Estimated by a model fitted to DFT

We ran estimated HSE06 on lithium incorporated on the aluminum sublattice next to chlorine incorporated on the oxygen sublattice in α-Al2O3 and found that its binding energy (positive if they attract) (Cl_O(+1) + Li_Al(-1) → Cl_O–Li_Al(0)) is 1.65 eV.
When As on Hf's site next to In on Hf's site in monoclinic HfO2 in P21/c is calculated with ML-HSE06, the binding energy (positive if they attract) (between neutral defects) is 3.36 eV.
We ran surrogate r2SCAN on V_C-mediated Mo_C diffusion in hexagonal SiC in P63mc (4H, +3 charge state) and found that its migration barrier is 5.2 eV.
We ran ML-HSE06 on As on Al's site next to interstitial H in wurtzite AlN in P63mc and found that its binding energy (positive if they attract) (As_Al(+2) + H_i(+1) → As_Al–H_i(+3)) is -1.14 eV.